Mg₃PAs [R-3c] | ML-DFT-HSE06 | estimated least direct gap: 2.15 eV
Bi₂Se₂ICl [P3m1] | ML-DFT-HSE06 | estimated least direct gap: 1.78 eV
Li₅Cd₄Al₂NbS₁₂ [P-4] | ML-DFT-r2SCAN | estimated least direct gap: 2.03 eV
K₂Na₃GaSi₂O₈ [P2₁/c] | ML-DFT-HSE06 | estimated least direct gap: 5.56 eV
Ag₄SiO₄ [P4₂/n] | ML-DFT-r2SCAN | estimated least direct gap: 1.29 eV
Hf₅V₃O₁₃ [P6₃/m] | ML-DFT-HSE06 | estimated least direct gap: 2.41 eV
BaYAuTe₃ [Cmcm] | ML-GW (G0W0 from HSE06) | estimated least direct gap: 1.81 eV
Rb₂Sn₂B₂SO₆ [Cmcm] | ML-r2SCAN+U | estimated least direct gap: 3.07 eV
K₂SrTi₁₀O₂₂ [Cm] | ML-DFT-r2SCAN | estimated least direct gap: 3.24 eV
V₃GeSbAs₆O₂₆ [P-1] | ML-DFT-r2SCAN | estimated least direct gap: 1.28 eV
C₃₀H₂₈Sc₂O₁₄Zn₃ [P-1] | ML-DFT-HSE06 | estimated least direct gap: 4.49 eV
BaAg2PbBr6 [R-3] | ML-r2SCAN+rVV10 | estimated least direct gap: 3.32 eV